Surrogate-model predictions

At the surrogate HSE06 level, the first-neighbour pair formed by N occupying one C site and a single K interstitial in diamond (C) (remark: shallow levels aren't counted) shows an energy of the +1/0 transition above the valence band top of 2.76 eV.
According to estimated HSE06, a single O atom replacing As adjacent to interstitial N in zinc-blende GaAs has a charge-conserving binding energy for O_As(+1) + N_i(-1) → O_As–N_i(0) of 1.74 eV.
According to estimated r2SCAN, S on interstitial sites in charge state +1 in Si2N2O (Cmc21) (orthorhombic) has an activation energy for migration of 0.75 eV.
According to ML-estimated HSE06, As on O's site next to F on O's site in wurtzite BeO (remark: shallow levels aren't counted) has a ε(0/-2) measured down from the conduction band edge of 1.47 eV.
At the ML-predicted HSE06 level, Te on the O sublattice and the Ge-on-Ga substitution side by side in β-Ga2O3 (C2/m) shows a complex binding energy for total charge +5 of -1.43 eV.
According to estimated HSE06, a complex of a vacancy left by a missing N atom and substitutional Re on the Ga site at nearest-neighbour separation in hexagonal GaN (remark: shallow levels aren't counted) has an energy of the +1/0 transition below the conduction band bottom of 1.04 eV.
According to ML-estimated HSE06, the N_O-F_i complex in α-Al2O3 (R-3c) (remark: shallow levels aren't counted) has a transition level for +1/0 relative to the VBM of 1.92 eV.
At the ML-predicted HSE06 level, a complex of C substituting for O and a Cr atom at an interstitial site in rock-salt MgO (remark: shallow levels aren't counted) shows a transition level above valence band (+1/0) of 3.46 eV.
According to ML-predicted r2SCAN, interstitially diffusing K [+1] in cuprite Cu2O has a kinetic barrier to long-range diffusion of 0.23 eV.
At the estimated HSE06 level, a complex of one Y atom in place of a host Sn atom and the Ca_Sn substitutional defect at nearest-neighbour separation in rutile SnO2 (P42/mnm) (remark: shallow levels aren't counted) shows a E(-1/-2) − E_VBM of 1.54 eV.
According to estimated HSE06, selenium substituting for oxygen next to an extra, interstitial lithium atom in monoclinic HfO2 (remark: shallow levels aren't counted) has a +5/+3 charge-state transition energy above the VBM of 0.99 eV.
According to ML-estimated HSE06, the 1NN complex of Ca substituting for Zr with Zn on the Si sublattice in zircon-type ZrSiO4 has an energy gain upon Ca_Zr(0) + Zn_Si(0) → Ca_Zr–Zn_Si(0) of 0.85 eV.
According to ML-HSE06, the Al_Zn substitutional defect as a nearest neighbour of one Re atom in place of a host Ga atom in InGaZnO4 (P2/m) (an ordered alloy) (remark: shallow levels aren't counted) has an energy of the +2/+1 transition above the valence band top of 2.52 eV.
According to ML-predicted HSE06, vacancy-mediated Nb diffusion in CdTe (F-43m) (zinc-blende, on Cd's site, paired with a vacancy of Cd, charge -1) has a rate-limiting migration barrier of 1.65 eV.
At the ML-predicted HSE06 level, the Na_Al-Mn_i pair in rhombohedral LaAlO3 shows a binding energy of the complex formed via Na_Al(-2) + Mn_i(+4) → Na_Al–Mn_i(+2) of 2.2 eV.
At the ML-predicted HSE06 level, the H_i-Hf_i pair in Hf0.5Zr0.5O2 in hafnia's polar orthorhombic form, with Hf and Zr in alternate (001) planes shows a binding energy, neutral complex from neutral partners of 2.72 eV.